formula, symmetry, theory, remark, predicted band gap [eV]
Pd4Au3Zn, I4/mmm, ML-hybrid DFT (HSE06), -, 0.0
Nb6Br13F, Cmc21, ML-hybrid DFT (HSE06), -, 1.3
Ho2SiI2, R-3m, ML-hybrid DFT (HSE06), 4f levels left out, 0.4
Sr9Sc2O12 (strontium scandium oxide), Cmcm, ML-hybrid DFT (HSE06), -, 4.7
C14H13Cl2AsO3, P-1, ML-hybrid DFT (HSE06), -, 4.2
TaAg3S3Se, R3m, an ML model of an optimally tuned hybrid with spin-orbit coupling, -, 3.3
NiCa2Si2O7, P-421m, ML-hybrid DFT (HSE06), -, 4.9
BaWSe4 (barium tungsten selenide), I41/acd, an ML model of an optimally tuned hybrid with spin-orbit coupling, -, 2.4